Neural-network predictions for materials that may not exist (not simulated directly).

We ran ML-DFT (r2SCAN) on Cd7Te6Se (space group R3m) and found that its clamped-ion permittivity ε$_∞$ computed with the r2SCAN functional is 7.43.

When aluminum titanate (space group Pbam) is calculated with ML-DFT (r2SCAN), the clamped-ion permittivity ε$_∞$ computed with the r2SCAN functional is 4.13.

We ran ML-hybrid DFT (HSE06) on Be$_5$CaSe$_6$ (space group C2/m) and found that its electronic contribution to the dielectric constant is 5.54.

When Zr$_3$O$_3$N$_2$ (space group Cm) is calculated with ML-hybrid DFT (HSE06), the electronic contribution to the dielectric constant is 5.06.

We ran ML-DFT (r2SCAN) on Cu$_3$In$_3$Zr$_3$SiS$_{14}$ (space group Imma) and found that its clamped-ion permittivity ε$_∞$ computed with the r2SCAN functional is 9.3.

When Co$_2$Ca$_3$O$_6$ (space group R$\bar{3}$c) is calculated with ML-hybrid DFT (HSE06), the electronic contribution to the dielectric constant is 4.77.

We ran ML-hybrid DFT (HSE06) on Co3U2O8 (space group Pnnm) and found that its electronic contribution to the dielectric constant is 4.56.

We ran ML-hybrid DFT (HSE06) on AgLi$_3$S$_2$ (space group Ibam) and found that its electronic contribution to the dielectric constant is 4.42.

When Re$_2$CoO$_5$ (space group Cmcm) is calculated with ML-hybrid DFT (HSE06), the electronic contribution to the dielectric constant is 7.93.

We ran ML-HSE06, on the structure from r2SCAN on MnMg$_3$O$_4$ (space group Cmmm) and found that its electronic contribution to the dielectric constant is 3.30.

When C$_{17}$H$_{15}$N$_2$O$_2$ (space group Cc) is calculated with ML-hybrid DFT (HSE06), the electronic contribution to the dielectric constant is 3.03.

We ran ML-hybrid DFT (HSE06) on Zn$_4$V$_3$ScZr$_2$O$_{17}$ (space group C2) and found that its electronic contribution to the dielectric constant is 4.24.

When Al$_2$SnS$_2$ (space group Pnma) is calculated with ML-DFT (r2SCAN), the electronic contribution to the dielectric constant is 7.94.

We ran ML-DFT (r2SCAN) on LiUS6P (space group P4/n, no. 85) and found that its electronic contribution to the dielectric constant is 5.18.

We ran ML-r2SCAN and HSE06 on AuAgY$_2$La$_2$S$_8$ (space group P2$_1$/c) and found that its electronic contribution to the dielectric constant is 7.28.

We ran ML-DFT (r2SCAN) on Na$_3$VO$_4$·3H$_2$O (space group R3) and found that its clamped-ion permittivity ε$_∞$ computed with the r2SCAN functional is 2.58.